Machine-learning estimates, not calculations

Oxygen-vacancy-assisted migration of oxygen-site selenium in indium oxide (Ia$\bar{3}$) (bixbyite, neutral charge state) was studied in ML-estimated r²SCAN, where its migration barrier equals 2.87 eV.
Within ML-HSE06, the tellurium-sodium pair (Te$_{\mathrm{Si}}$–Na$_{\mathrm{i}}$) in diamond cubic silicon (Fd$\bar{3}$m) is found to have a pairing energy (positive if bound) for Te$_{\mathrm{Si}}^{2+}$ + Na$_{\mathrm{i}}^{+}$ -> (Te$_{\mathrm{Si}}$–Na$_{\mathrm{i}}$)$^{3+}$ of -0.74 eV.
Ag on B's site next to Mg on B's site in BN (F-43m) was studied in surrogate HSE06, where its pairing energy (positive if bound) for Ag$_{\mathrm{B}}^{2-}$ + Mg$_{\mathrm{B}}^{-}$ -> (Ag$_{\mathrm{B}}$–Mg$_{\mathrm{B}}$)$^{3-}$ equals -1.25 eV.
Sc on Al's site next to interstitial K in wurtzite AlN (P63mc) was studied in estimated HSE06, where its pairing energy (positive if bound) for Sc$_{\mathrm{Al}}^{0}$ + K$_{\mathrm{i}}^{-}$ -> (Sc$_{\mathrm{Al}}$–K$_{\mathrm{i}}$)$^{-}$ equals 0.73 eV.
Within ML-HSE06, the gallium-potassium pair (Ga$_{\mathrm{Ge}}$–K$_{\mathrm{i}}$) in germanium-I is found to have a pairing energy (positive if bound) for neutral defects of 1.17 eV.
Within estimated HSE06, the tellurium-hydrogen pair (Te$_{\mathrm{O}}$–H$_{\mathrm{i}}$) in corundum (alumina) is found to have a pairing energy (positive if bound) for n-type limit, E$_{F}$ = E$_{c}$ of 0.35 eV.
The fluorine-niobium pair (FO–NbHf) in baddeleyite-type hafnium oxide was studied in surrogate HSE06, where its pairing energy (positive if bound) for F$_{\mathrm{O}}^{+}$ + Nb$_{\mathrm{Hf}}^{+}$ -> (F$_{\mathrm{O}}$–Nb$_{\mathrm{Hf}}$)$^{2+}$ equals -0.31 eV.
The lanthanum-lutetium pair (LaGa–LuGa) in IGZO (P2/m) (ordered alloy) was studied in surrogate HSE06, where its pairing energy (positive if bound) for La$_{\mathrm{Ga}}^{0}$ + Lu$_{\mathrm{Ga}}^{0}$ -> (La$_{\mathrm{Ga}}$–Lu$_{\mathrm{Ga}}$)$^{0}$ equals 0.11 eV.